Estimates for ideal, clean interfaces

film of P63/mmc Ti3Al(10-10) on I4/mcm Mo2B(101) by ML-r2SCAN+rVV10 -> work of separation 4.9 J m-2
film of Fm-3m Co2MnSi(211) on I41/amd Sn(110) by ML-r2SCAN+rVV10 -> work of separation 2.5 J m-2
film of P4/nmm CaHBr(001) on I-42d CuInSe2(101) by ML-r2SCAN+rVV10 -> work of separation 0.2 J m-2
film of Fm-3m CaSe(100) on Pn-3m SiC2N4(100) by ML-r2SCAN+rVV10 -> work of separation 0.8 J m-2
film of I4/mmm MoSi2(001) on P63mc MgTe(10-10) by ML-r2SCAN+rVV10 (remark: this method failed a lab check: work of separation) -> work of separation 0.8 J m-2
film of R-3m CuInO2(01-12) on F-43m HfPdSn(110) by ML-r2SCAN+rVV10 -> work of separation 2.4 J m-2
film of Fd-3m LaRu2(110) on P-6m2 WC(11-20) by ML-r2SCAN+rVV10 -> work of separation 4.6 J m-2
film of Cmcm NbB(111) on Pnma PdGe(011) by ML-r2SCAN+rVV10 -> work of separation 3 J m-2
film of Pm-3m HoMg(110) on R-3m GaGeTe(0001) by ML-r2SCAN+rVV10 (remark: this method failed a lab check: work of separation) -> work of separation 1.1 J m-2
P4/mmm CuAu(110) on Pm-3m MgAg(110) by ML-r2SCAN+rVV10 -> work of separation 2.5 J m-2
film of P6222 NbGe2(0001) on F-43m ZnTe(100) by ML-r2SCAN+rVV10 (remark: this method failed a lab check: work of separation) -> work of separation 1.2 J m-2
film of Fm-3m PtIn2(110) on Pbcn W2C(111) by ML-r2SCAN+rVV10 -> work of separation 2.9 J m-2
film of F-43m CuCl(110) on F-43m AlP(110) by ML-r2SCAN+rVV10 -> work of separation 1.4 J m-2
film of P6/mmm YB2(11-20) on I4/mmm Y2BiO2(103) by ML-r2SCAN+rVV10 -> work of separation 1.7 J m-2
film of I4/mmm TiAl3(101) on P63/mmc LiO(10-10) by ML-r2SCAN+rVV10 (remark: this method failed a lab check: work of separation) -> work of separation 2.9 J m-2
film of Pm-3m KTaO3(100) on F-43m ZnS(110) by ML-r2SCAN+rVV10 -> work of separation 0.4 J m-2
film of P63/mmc Ti3SiC2(0001) on F-43m GaAs(111)B by ML-r2SCAN+rVV10 (remark: this method failed a lab check: work of separation) -> work of separation 3.7 J m-2
film of Pm-3m LuMg(100) on P42/nmc ZrO2(001) by ML-r2SCAN+rVV10 (remark: this method failed a lab check: work of separation) -> work of separation 3.1 J m-2
film of P6/mmm HfB2(10-11) on Fd-3m PrMg2(100) by ML-r2SCAN+rVV10 -> work of separation 2.7 J m-2
film of Fm-3m Al(100) on Pnma IrGe(001) by ML-r2SCAN+rVV10 -> work of separation 3 J m-2
film of Pna21 CdP2(100) on Fm-3m SrO(100) by ML-r2SCAN+rVV10 -> work of separation 0.7 J m-2
P21/m PbTi3O7(001) on P63/mmc InGaO3(0001) by ML-r2SCAN+rVV10 -> work of separation 1.1 J m-2
film of P63/mmc AgAlO2(10-10) on I-42d AgGaSe2(101) by ML-r2SCAN+rVV10 -> work of separation 0.8 J m-2
Ce(111)/TiSi2(010) (C49 structure) interface by ML-r2SCAN+rVV10 (remark: this method has passed no lab check, and failed one on pairs that react) -> work of separation 2.8 J m-2
Fm-3m TiN(100) on Fm-3m La(110) by ML-r2SCAN+rVV10 -> work of separation 1.7 J m-2
film of I4/mcm Ni2B(110) on Fm-3m Li2S(111) by ML-r2SCAN+rVV10 (remark: this method failed a lab check: work of separation) -> work of separation 1.7 J m-2
I-42d AgGaTe2(101) on C2/m CuNbO3(110) by ML-r2SCAN+rVV10 -> work of separation 0.5 J m-2
film of Ia-3 Mg3P2(110) on Fm-3m PbS(110) by ML-r2SCAN+rVV10 -> work of separation 1.1 J m-2
film of Fm-3m AcH2(110) on Pn-3m Cu2O(111) by ML-r2SCAN+rVV10 (remark: this method failed a lab check: work of separation) -> work of separation 1.9 J m-2
I4/mcm W2B(211) on Im-3m Cs(110) by ML-r2SCAN+rVV10 -> work of separation 1 J m-2
Cmcm YGe(001) on P21/c MoO2(10-1) by ML-r2SCAN+rVV10 -> work of separation 1.8 J m-2
film of P63/mcm Zr5Al3C(10-11) on R-3m KPrS2(10-14) by ML-r2SCAN+rVV10 (remark: this method failed a lab check: work of separation) -> work of separation 1.3 J m-2